Rough figures, taken from calculations and perturbed at random.

We consider vacancy-assisted diffusion of substitutional Ge on Cu sites in copper, for which the approximate r2SCAN Ea for diffusion is 1.58 eV.
The approximate r2SCAN functional places the peak energy of the highest guest-atom jump for Ga migration by the vacancy mechanism in TiO2 (I41/amd, anatase, on Ti's site, paired with a vacancy of Ti, charge -5) (remark: The guest and the vacancy have formal charges of one sign, so they may repel, and be kept together only by the definition) at 2.09 eV.
In the case of C incorporated on the O sublattice complexed with In incorporated on the Hf sublattice (C(O)–In(Hf)) in monoclinic hafnium oxide, the metastable (4+/3+) defect level above the top of the valence band from approximate r2SCAN is about 1.00 eV.
For Cmcm CaAg(010) on P63/mmc MoS2(0001) (remark: this method failed a lab check: work of separation), the ideal work of separation expected from approximate r2SCAN+rVV10 is about 0.85 J/m2.
Method: approximate HSE06; property: E_mig for 3D diffusion; structure: vacancy-assisted diffusion of substitutional C on O sites in YAG (Ia-3d, No. 230, garnet, charge state 0); value: 3.05 eV.
We consider 1L-SrFI/1L-BiTeCl, for which the approximate r2SCAN+rVV10 with HSE06 band edges band offset CBM(SrFI) − CBM(BiTeCl) is about 4.0 eV.
According to approximate r2SCAN+rVV10 with HSE06 band edges, the Schottky barrier Φn for monolayer MoSe2 on TiSe2 (remark: this method failed a lab check: a barrier's change between two contacts, against spectra) equals about 1.57 eV.
